At the ML-DFT-r2SCAN level, orthorhombic Ga6 La1 Mg6 (Immm, No. 71) shows a T_lum (film thickness 10 nm) of 14.9 %. At the ML-DFT-r2SCAN level, orthorhombic Ni1 P1 Ti1 (Imma, No. 74) shows a T_lum (film thickness 10 nm) of 23.6 %. At the ML-DFT-r2SCAN level, hexagonal Ni12 Pd2 Ru6 Si3 W1 (P-6m2, No. 187) shows a T_lum (film thickness 10 nm) of 15.3 %. At the ML-DFT-r2SCAN level, tetragonal As1 Ge1 Ir2 La1 (I4mm, No. 107) shows a T_lum (film thickness 10 nm) of 29.2 %. According to ML-DFT-r2SCAN, Hf2In2Pt5Rh2Au3 (P-3) has a T_lum (film thickness 10 nm) of 20.9 %. According to ML-DFT-r2SCAN, orthorhombic B2 Ho1 Ni2 Ru1 (Cmmm, No. 65) has a T_lum (film thickness 10 nm) of 23.0 %. At the ML-DFT-r2SCAN level, tetragonal Hf3 Mo2 Si1 (P4/mmm, No. 123) shows a T_lum (film thickness 10 nm) of 23.0 %. According to ML-DFT-r2SCAN, Ca5Al2Cu2Os9 (Imm2) has a T_lum (film thickness 10 nm) of 21.8 %. According to ML-DFT-r2SCAN, orthorhombic Ir9 Sc1 Ti2 (Fddd, No. 70) has a T_lum (film thickness 10 nm) of 11.2 %. At the ML-DFT-r2SCAN level, Ru2Ir3 (P-1) shows a T_lum (film thickness 10 nm) of 7.47 %. At the ML-DFT-r2SCAN level, orthorhombic B1 Ba1 Ir1 (Cmce, No. 64) shows a T_lum (film thickness 10 nm) of 33.6 %. At the ML-DFT-r2SCAN level, tetragonal Cu1 Mg4 Sr5 (P4/mmm, No. 123) shows a T_lum (film thickness 10 nm) of 37.7 %. According to ML-DFT-r2SCAN, PdAu4Bi (P6/mmm) has a T_lum (film thickness 10 nm) of 24.0 %. According to ML-DFT-r2SCAN, rhombohedral Mg1 Ni8 Y3 (R3m, No. 160) has a T_lum (film thickness 10 nm) of 26.3 %. At the ML-DFT-r2SCAN level, tetragonal Ga3 Nb4 Sb3 Zr8 (I41md, No. 109) shows a T_lum (film thickness 10 nm) of 23.5 %. At the ML-DFT-r2SCAN level, orthorhombic Au5 Ba1 In2 (Immm, No. 71) shows a T_lum (film thickness 10 nm) of 28.3 %. According to ML-DFT-r2SCAN, tetragonal Ni5 Ta1 V4 (P4/mmm, No. 123) has a T_lum (film thickness 10 nm) of 18.5 %. According to ML-DFT-r2SCAN, orthorhombic Bi1 Ga2 Ru5 (Pbam, No. 55) has a T_lum (film thickness 10 nm) of 15.3 %. At the ML-r2SCAN+rVV10 level, monoclinic Au2 Mo1 Se2 Te1 (P21/m, No. 11) shows a T_lum (film thickness 10 nm) of 33.3 %. At the ML-DFT-r2SCAN level, orthorhombic Au4 Ir1 Zn1 (Cmmm, No. 65) shows a T_lum (film thickness 10 nm) of 23.8 %. At the ML-DFT-r2SCAN level, La3Cu3Al8 (I-43m) shows a T_lum (film thickness 10 nm) of 15.9 %. According to ML-DFT-r2SCAN, tetragonal Fe2 Pt1 Ru1 (P-4m2, No. 115) has a T_lum (film thickness 10 nm) of 10.7 %. According to ML-DFT-r2SCAN, hexagonal Ni3 Sn2 Sr1 (P63/mmc, No. 194) has a T_lum (film thickness 10 nm) of 42.3 %. At the ML-DFT-r2SCAN level, monoclinic As2 Ir3 U1 (Pm, No. 6) shows a T_lum (film thickness 10 nm) of 21.3 %.